Surrogate-model predictions

When the ditungsten carbide (010)/YMg(111) interface is calculated with ML-r²SCAN+rVV10, the interface separation energy is 3.9 J/m2.

We ran ML-r²SCAN+rVV10 on the cesium auride (110)/copper gallium sulfide (110) interface and found that its interface separation energy is 0.7 J/m2.

When the sodium(100)/dinickel germanide (100) interface is calculated with ML-r²SCAN+rVV10, the interface separation energy is 1.4 J/m2.

When the NdPt2(111)/titanium(10-10) interface is calculated with ML-r²SCAN+rVV10, the interface separation energy is 3.9 J/m2.

When Li(110) on Li-ended LiAlO2(101) (γ-LiAlO2 structure) is calculated with ML-r²SCAN+rVV10 (remark: this method failed a lab check: a work of adhesion's change between two substrates), the work of interfacial separation per unit area is 0.9 J/m2.

When Cmcm LaRh(010) on P63/mmc ZrNi3(10-10) is calculated with ML-r²SCAN+rVV10, the interface separation energy is 2.7 J/m2.

We ran ML-r²SCAN+rVV10 on the YIr2(100)/copper tantalum sulfide (100) interface (remark: this method failed a lab check: work of separation) and found that its interface separation energy is 2.3 J/m2.

When the hafnium(0001)/barium oxide (110) interface is calculated with ML-r²SCAN+rVV10 (remark: this method failed a lab check: a work of adhesion's change between two substrates), the work of interfacial separation per unit area is 2.1 J/m2.

When the rhenium(0001)/strontium orthotitanate (001) interface is calculated with ML-r²SCAN+rVV10 (remark: this method failed a lab check: a work of adhesion's change between two substrates), the work of interfacial separation per unit area is 1.1 J/m2.

When the iridium(111)/Pd16S7(110) interface is calculated with ML-r²SCAN+rVV10, the interface separation energy is 3.2 J/m2.

When Pbam PbZrO3(001) on Pnnm FeAs2(101) is calculated with ML-r²SCAN+rVV10, the interface separation energy is 1.2 J/m2.

We ran ML-r²SCAN+rVV10 on the scandium fluoride (100)/rubidium auride oxide (100) interface and found that its interface separation energy is 0.8 J/m2.